| compound | symmetry | case | method | remark | result |
|---|---|---|---|---|---|
| Si(111)/ReO3 interface | - | - | ML-r²SCAN with HSE06 band edges | this method failed a lab check | Schottky barrier to the conduction band 0.55 eV |
| CaMg2Sr2 | P4/m | - | ML-r2SCAN | - | intraband plasma frequency 3.51 eV |
| (10-10)-oriented BeGe2Pt3Zn3 surface | P-62m | - | ML-r2SCAN | - | work function 4.59 eV |
| K3NaMo2O8 | P21 | - | ML-r2SCAN | - | shear elastic modulus 13.0 GPa |
| Mn2MgF6 | P42/mnm | - | ML-r²SCAN+U and HSE06 | - | static dielectric constant κ 6.36 |
| interface between Ta0.7Si0.3O2.35 and GaN | - | - | ML-r²SCAN with hybrid band edges | a learned potential made the glass; this method failed a lab check | band offset CBM(Ta0.7Si0.3O2.35) − CBM(GaN) 1.56 eV |
| CaCl2O4 (2L) | - | - | ML-r²SCAN+rVV10 | this method failed a lab check | work of adhesion 0.309 J/m² |
| TiAl(101)/tugarinovite-type MoO2(010) | - | - | ML-r²SCAN+rVV10 | this method failed a lab check | interfacial work of separation 3.31 J/m² |
| Al2Ga2Sc3V3 | R-3m | - | ML-r2SCAN | - | bulk modulus B0 94 GPa |
| RuAs on amorphous HfSiO4 | - | - | ML-r2SCAN | a learned potential made the glass | unrelaxed interfacial separation energy per unit area 0.29 J/m² |
| amorphous Hf63La28Si9 oxide | - | - | ML-r²SCAN+rVV10 | a learned potential made the glass | density (d) 7.87 g/cm3 |
| NaNb24Ge12O8 | P-3m1 | - | ML-r2SCAN | - | bulk modulus B0 125 GPa |
| As6Au3Fe8Pd16 | C2/m | - | ML-r2SCAN | - | formation energy per atom -0.19 eV per atom |
| amorphous 91.3SiO2·5.4Ta2O5·3.3Y2O3 | - | - | ML-r2SCAN | a learned potential made the glass | energy of formation -2.97 eV per atom |
| (10-1)-oriented La3N4Zr surface | P-1 | - | ML-r2SCAN | - | work function 1.69 eV |
| Al4PSb3 | P-43m | neutral missing Al atom, Al-rich | ML-r²SCAN+rVV10 | - | E_form 3.32 eV |